To the reader: each result here is what a machine-learned model estimates the named functional would give, not a calculation or measurement. Some random noise has been added.

For Pt3Sn(111) on rock salt-type TiC(001) with 10.7 atoms of Cl per square nanometre where the two meet (remark: not checked against measurements), ML-estimated r2SCAN gives the impurity-modified work of separation as about 0.42 J/m².
For a pair of adjacent defects in Si2N2O comprising As substituting for O and Te at a site normally held by O, we find the ML-estimated HSE06 pair dissociation energy (energy needed to split the neutral pair into isolated neutral defects) to be about -0.4 eV.
The ML-estimated r2SCAN impurity-modified work of separation for Nb(110) deposited over 3.1 atoms of B per square nanometre on YB-ended aluminium diboride-type YB2(11-21) (remark: not checked against measurements) is 3.96 J/m2.
[ML-estimated r2SCAN] The best-site segregation energy (interface minus semiconductor interior) for a single Te atom replacing Si at the plane of contact between Ti3Sb (relaxed from COD 1531827) and SiGe(001) (remark: an idealized interface) is about -2.8 eV.
Property: complex binding energy (sum of the two neutral formation energies minus that of the neutral pair); system: the 1NN complex of the Hf_i defect with an extra Cu atom between lattice sites in zinc-blende ZnSe; ML-estimated HSE06 value: about 0.7 eV.
Checked the ML-estimated r2SCAN relaxed separation work for the Tl(0001)/LiTaO3(10-10) (lithium niobate structure) boundary decorated with 9.9e14 F atoms per square centimetre (remark: not checked against measurements) and got 0.7 J/m2.
Evaluating the stepwise interstitial binding energy for the Cu interstitial trapped by a vacant site bordered by three Be in substitutional positions in Ge (Fd-3m) (remark: all defects neutral) with ML-estimated HSE06 gives 2.6 eV.
Entry for Ta-ended Ta2N(0001) (ε-Fe2N structure) covered first with 5.0 O atoms per square nanometre and then with In(101) (remark: this method has passed no lab check, and failed one on pairs that react): ML-estimated r2SCAN+rVV10 relaxed film-substrate work of separation = about 1.7 J/m2.
The ML-estimated HSE06 data give the defect-defect binding energy for the defect formed when a vacancy on the Zn sublattice captures interstitial Nb in zinc-blende ZnS (remark: all defects neutral) as about 6.65 eV.
Applied to the N_i defect placed at the Hf2Si-on-SiGe(001) interface (remark: an idealized interface), ML-estimated r2SCAN gives the solute segregation energy (energy with the dopant at its preferred interface site less that with it in the semiconductor) as -2.84 eV.
